A fitted model's guesses for real and hypothetical materials (not calculations).

Formula & Space group & System & Theory & Formation energy of a close antisite pair [eV] \\
\hline
K2TaO2(AsO4) & P-1 & As and Ta on each other's sites, charge: 0 & ML-DFT-r2SCAN & 1.67 \\
HfFeAl & Pnma & Fe and Al on each other's sites, charge: 0 & ML-DFT-r2SCAN & 1.04 \\
BaCuTe2 & P4/nmm, tetragonal & Ba–Cu exchange defect, charge: 0 & ML-DFT-r2SCAN & 3.11 \\
V6InAl & Pm-3, cubic & aluminum–vanadium anti-site defect pair, charge: 0 & ML-DFT-r2SCAN & 0.14 \\
gallium tantalate & Cmmm, orthorhombic & Ta–Ga exchange defect, charge: 0 & ML-r2SCAN+U & 0.49 \\
Cd5OBr4 & Immm & Br and O on each other's sites, charge: 0 & ML-DFT-r2SCAN & 1.28 \\
Zr2TaC2 & Fddd, orthorhombic & C–Ta exchange defect, charge: 0 & ML-DFT-r2SCAN & 10.99 \\
zinc silicon phosphide & I-42d, tetragonal & Zn–Si exchange defect, charge: 0 & ML-DFT-r2SCAN & 1.24 \\
CsTh2Sb3 & P-3m1, trigonal & Th–Cs exchange defect, charge: 0 & ML-r2SCAN+rVV10 & 2.42 \\
Pt3Cu & Pm-3n, cubic & Cu–Pt exchange defect, charge: 0 & ML-DFT-r2SCAN & 0.41 \\
LiSc2MnSiGe & Fm-3m, cubic & Ge–Li exchange defect, charge: 0 & ML-DFT-r2SCAN & 2.05 \\
Ca2CuSi4 & Cmcm & Cu and Si on each other's sites, charge: 0 & ML-DFT-r2SCAN & 0.50 \\
Ca3In(AcO3)3 & R-3, rhombohedral & Ca–In exchange defect, charge: 0 & ML-DFT-r2SCAN & 0.68 \\
Ba9Bi6Pb5S2O3 & P21/c, monoclinic & Pb–Ba exchange defect, charge: 0 & ML-r2SCAN+U & 1.73 \\
strontium tungstate & P2/c, monoclinic & Sr–W exchange defect, charge: 0 & ML-DFT-r2SCAN & 5.89 \\
N3Pd & Fm-3m & N and Pd on each other's sites, charge: 0 & ML-DFT-r2SCAN & 2.78 \\
Hf3Cu4Ge2 & P-62m, hexagonal & Cu–Ge exchange defect, charge: 0 & ML-DFT-r2SCAN & 1.15 \\
NaGa5S8 & Cmc21, orthorhombic & Ga–S exchange defect, charge: 0 & ML-r2SCAN+rVV10 & 4.15 \\
calcium telluride & R-3m, rhombohedral & Ca–Te exchange defect, charge: 0 & ML-r2SCAN+rVV10 & 9.06 \\
NbCr2Ag6 & Fddd, orthorhombic & Ag–Cr exchange defect, charge: 0 & ML-DFT-r2SCAN & 0.07 \\
indium monoselenide & P63mc, hexagonal & In–Se exchange defect, charge: 0 & ML-r2SCAN+rVV10 & 4.07 \\
La2PbH2 & I4/mmm, tetragonal & Pb–H exchange defect, charge: 0 & ML-DFT-r2SCAN & 2.75 \\
K3NaTa4O12 & Im-3m, cubic & O–K exchange defect, charge: 0 & ML-DFT-r2SCAN & 7.34 \\
LiPaGeS4 & Imma, orthorhombic & Pa–Li exchange defect, charge: 0 & ML-DFT-r2SCAN & 0.86 \\
MgCuGe & P4/nmm, tetragonal & Cu–Mg exchange defect, charge: 0 & ML-DFT-r2SCAN & 1.15 \\
Gd11Al20SbO48 & F222, orthorhombic & Sb–Gd exchange defect, charge: 0 & ML-DFT-r2SCAN & 2.19 \\
lanthanum tantalate & P21/c, monoclinic & La–Ta exchange defect, charge: 0 & ML-DFT-r2SCAN & 3.23 \\
MgCdGe2P4 & I-4 & Cd and Mg on each other's sites, charge: 0 & ML-DFT-r2SCAN & -0.01 \\
Mg3Zn10Cu2S6O9 & P3m1 & Zn and Mg on each other's sites, charge: 0 & ML-DFT-r2SCAN & -0.39 \\
BaZnSi & I41md, tetragonal & Si–Ba exchange defect, charge: 0 & ML-DFT-r2SCAN & 4.49 \\
LaSn4 & R3m & La and Sn on each other's sites, charge: 0 & ML-DFT-r2SCAN & 1.13 \\
Hf4AlC2P & P-6m2 & Al and Hf on each other's sites, charge: 0 & ML-DFT-r2SCAN & 3.17 \\